Machine-learning estimates, not calculations

4H-SiC, N_int, q = +1 / surrogate r2SCAN / migration energy 2.46 eV
monoclinic ZrO2 (P21/c), C-on-O substitution as a nearest neighbour of the Se-on-O substitution / estimated HSE06 (remark: shallow levels aren't counted) / transition level above valence band (+6/+4) 2.54 eV
B4 ZnO, O substituting for Zn next to a S atom occupying an O site / surrogate HSE06 / binding energy of the complex formed via O_Zn(-1) + S_O(0) → O_Zn–S_O(-1) 1.8 eV
silicon, O on Si's site next to Pt on Si's site / estimated HSE06 / charge-neutral pair binding energy 1.95 eV
2H-MoS2 (P63/mmc), Ag on Mo's site next to interstitial N / ML-HSE06 (remark: shallow levels aren't counted) / position of the 0/-1 level above the VBM 0.53 eV
wurtzite GaN, Y at a Ga site paired with a Cl interstitial / surrogate HSE06 (remark: shallow levels aren't counted) / 0/-1 level relative to the VBM 2.46 eV
Hf0.5Zr0.5O2 in hafnia's polar orthorhombic form, with Hf and Zr in alternate (001) planes, first-neighbour pair formed by Y at a site normally held by Zr and the Zr vacancy / ML-estimated HSE06 (remark: shallow levels aren't counted) / 0/-1 level, VBM-referenced 1.07 eV
wurtzite AlN (P63mc), V_Al-Co_i complex / ML-HSE06 (remark: shallow levels aren't counted) / transition level for +2/0 relative to the VBM 1.35 eV